At the ML-r2SCAN+rVV10 level, ScY3K4Se4S4 [R3m] shows a density of 3.64 g/cm³.
At the ML-r2SCANh level, SnSc2ZnN4 [I-4] shows a density of 4.93 g/cm³.
According to ML-r2SCAN, Ba2SrZnGeRh [P-31m] has a density of 4.48 g/cm³.
According to ML-r2SCAN, Na2Se2O5 [P1] has a density of 3.40 g/cm³.
At the ML-r2SCAN level, Co10Mn4CrGe5 [R-3m] shows a density of 8.87 g/cm³.
According to ML-r2SCAN, Ni2As2O7 [P21/c] has a density of 5.03 g/cm³.
According to ML-r2SCAN+rVV10, BaLaY2Se4 [P2/m] has a density of 5.87 g/cm³.
According to ML-r2SCAN, Sn7MnTiSrO19 [Pm] has a density of 6.08 g/cm³.